Approximate values from a learned model for real and hypothetical materials (not first-principles results)

* MoBa gate on a-ZrO2: ML-r2SCAN (remark: a learned potential made the glass) rigid work of separation 2.60 J/m2
* HfN on c-BN(001): ML-r2SCAN interfacial energy σ 2.77 J/m2
* Sr5Ge2Po2 (Cmce), (001) surface: ML-r2SCAN VBM depth below vacuum 3.18 eV
* CsGdMgTe3 (P21/m): ML-r2SCAN CBM effective mass 2.42 m_e